Calculated results with some random noise added

cubic BN, S on interstitial sites, q = +2, unpaired electrons: 2 by approximate r2SCAN (remark: If the spin changes on the way, to 0 unpaired electrons, the barrier in r2SCAN could be as low as 4.10 eV; If the spin changes on the way, to 0 unpaired electrons, the barrier in HSE06 could be as low as 4.08 eV) => migration barrier (in all three dimensions) 4.45 eV